Properties predicted by machine learning for real and hypothetical materials (not simulated directly):

| compound | theory | remark | contact angle [degrees] |
|---|---|---|---|
| CuAu(101)/Al2SiO5(101) interface | ML-r2SCAN+rVV10 | this method failed a lab check | 121 |
| bismuth(0001)/dinickel boride (101) interface | ML-r2SCAN+rVV10 | this method failed a lab check | 0 |
| Co(0001) on Zr-ended ZrB2(0001) (aluminium diboride structure) | ML-r2SCAN+rVV10 | this method failed a lab check | 31 |
| indium(101)/Al-terminated Ti2AlC(0001) interface | ML-r2SCAN+rVV10 | this method failed a lab check | 0 |
| rhodium(111)/Sn-terminated zirconium tin carbide (0001) interface | ML-r2SCAN+rVV10 | this method failed a lab check | 65 |
| Pb(001) on HfSiO4(101) (zircon structure) | ML-r2SCAN+rVV10 | this method failed a lab check | 68 |
| niobium(110)/cadmium fluoride (110) interface | ML-r2SCAN+rVV10 | this method failed a lab check | 99 |
| Sn(100) on TaSi2(11−21) (C40 structure) | ML-r2SCAN+rVV10 | this method failed a lab check | 0 |
| Cu3Au(111)/rutile-type silica(100) interface | ML-r2SCAN+rVV10 | this method failed a lab check | 141 |
| antimony(0001)/YLF(112) interface | ML-r2SCAN+rVV10 | this method failed a lab check | 107 |
| nickel(001)/Mo-terminated dimolybdenum boride (001) interface | ML-r2SCAN+rVV10 | this method failed a lab check | 31 |
| rhodium(111)/TaN-terminated ε-TaN-type tantalum nitride (11−21) interface | ML-r2SCAN+rVV10 | this method failed a lab check | 62 |
| osmium(0001)/rock salt-type tantalum nitride (001) interface | ML-r2SCAN+rVV10 | this method failed a lab check | 81 |
| strontium(111)/magnesium aluminate (001) interface | ML-r2SCAN+rVV10 | this method failed a lab check | 62 |
| Ni(111) on Mo-ended MoB2(0001) (rhombohedral MoB2 structure) | ML-r2SCAN+rVV10 | this method failed a lab check | 5 |
| scandium(0001)/TaN-terminated ε-TaN-type tantalum nitride (0001) interface | ML-r2SCAN+rVV10 | this method failed a lab check | 0 |
| Pd(001) on LiNbO3(11−20) (lithium niobate structure) | ML-r2SCAN+rVV10 | this method failed a lab check | 117 |
| Cu3Au(111)/dititanium nitride (110) interface | ML-r2SCAN+rVV10 | this method failed a lab check | 24 |
| antimony(0001)/B-terminated aluminum diboride (10−14) interface | ML-r2SCAN+rVV10 | this method failed a lab check | 0 |
| thallium(0001)/yttrium fluoride (111) interface | ML-r2SCAN+rVV10 | this method failed a lab check | 102 |
| zirconium(0001)/sodium chloride (001) interface | ML-r2SCAN+rVV10 | this method failed a lab check | 137 |
| palladium(111)/yttrium disilicate (110) interface | ML-r2SCAN+rVV10 | this method failed a lab check | 114 |
| iron(110)/disilicon dinitride oxide (110) interface | ML-r2SCAN+rVV10 | this method failed a lab check | 100 |
| Sr(001) on BaO(110) (rock salt structure) | ML-r2SCAN+rVV10 | this method failed a lab check | 9 |